Throughout this document, values are a machine-learned model's estimates of what the named functional would produce, not calculations or measurements. Some random noise has been added.

Modelling an extra Co atom between lattice sites located at the Si(001)/amorphous Al0.6Nd0.4O1.5 boundary (remark: an idealized interface; a learned potential made the glass) with surrogate DFT-r2SCAN, one finds that the minimum segregation energy (interface minus semiconductor interior, at the most favourable site) is -0.33 eV.
For the Rh(111)/BeAl2O4(100) interface with H at 1/4 monolayer coverage (remark: this method failed a lab check: a work of adhesion's change between two substrates), surrogate r2SCAN+rVV10 gives the impurity-modified work of separation as 1.53 J/m².
The entry for a single Bi3V defect in α-Ge records the surrogate DFT-HSE06 total binding energy (fully separated minus clustered, neutral charge states throughout) as about 4.8 eV.
For a system consisting of diamond cubic Si (Fd-3m, #227) containing an interstitial Ag atom attached to the dopant-decorated vacancy In4V, the surrogate DFT-HSE06 capture energy (drop in energy on adding one neutral interstitial to the neutral cluster) is 2.0 eV.
Q: What is the surrogate DFT-HSE06 Eb (neutral defects, positive = bound) for Al on Ga's site next to interstitial Fe in wurtzite GaN (P63mc)? A: about 1.25 eV.
Density functional theory with surrogate DFT-HSE06 puts the pairing energy (energy released on pairing) for neutral defects for the Se-Sr pair ($\mathrm{Se_{O}}$–$\mathrm{Sr_{Ti}}$) in rutile titanium(IV) oxide at 1.3 eV.
Going by surrogate DFT-HSE06, the binding energy Eb (positive = bound) for neutral defects for the Sb–W complex (Sb_O–W_Ti) in rutile (titanium dioxide) should be about -0.7 eV.
We report the surrogate DFT-HSE06 association energy (energy cost of separating the pair) for neutral defects for the Te_{O}–Hf_{i} pair in tetragonal strontium titanium trioxide as 1.1 eV.
For reference, the surrogate DFT-r2SCAN interface segregation energy (referenced to the dopant inside the semiconductor, negative if the best interface site attracts it) for one Ni atom in an interstitial position located at the Ge(001)/Sr boundary (remark: an idealized interface) is -0.8 eV.
